| Compound | Functional | Remark | Result |
|---|---|---|---|
| Si(110)–CoAl interface, with Sc segregation | ML-r2SCAN with HSE06 band edges | this method failed a lab check | Schottky barrier height for electrons 0.36 eV |
| AlSb/InP heterostructure, (001) orientation, at the in-plane lattice constant of In0.5Ga0.5P0.5Sb0.5 | ML-HSE06 with spin–orbit coupling | this method failed a lab check | CBO (second layer relative to the first layer) -0.76 eV |